Estimates, from a fitted model

# ML-estimated fundamental gap [electron-volts]; ML-estimated Young's modulus [GPa]
Fe2.77Si0.23O4, 1.8 167
Li2Cd3S4O12, 5.0 47.3
CaCdTeO, 2.4 58
Cu0.9Ag0.1In5Se8, 1.1 44.1
AlCuSeS0.05Te0.95, 2.3 70
AgGa0.55In0.45Se2, 1.5 43.4
CsLi2BS2.98Se0.02, 3.9 25.0
RbV0.94Sb0.06Cu2Se4, 1.2 31.9
Ga2S1.5Se1.5, 2.6 60
Sr3BrO8Se3, 4.3 63
TmOF, 7.1 191
FeOCl0.43I0.57 (P4/nmm), 1.9 47.5
AgAl0.09P0.91Se2, 1.9 31.1
CdRbP, 1.0 49.7
Ca3K2Ge4O12, 5.0 84
Rb2Mn0.1Ir0.9Br6, 1.4 15.8
SnGa2Ca6Se11, 2.2 48.4
Sr2GeTe2Se2, 1.3 40.6
Li2BaSiSe4, 3.2 46.7
Sc0.46Ga0.54N, 3.6 223
Ba0.5Ca1.5MgAsP, 1.6 80
Sn0.2Ge0.8O2, 4.3 306
In0.84Bi0.16SI, 2.0 28.0
Y0.2Zr0.8S1.94, 1.7 66
ordered TlIn0.5Al0.5Te2, 1.0 33.8
Ag6SbS5Cl, 1.5 28.0
CeBSe3, 1.9 58
In1.05Cu1.8S1.2, 1.1 75
Ag2CdS2, 1.5 49.5
Mn0.6Zn0.4As2, 0.69 103
Na6Be2Se2S3, 3.4 43.3
Zr2YLaO7, 4.9 223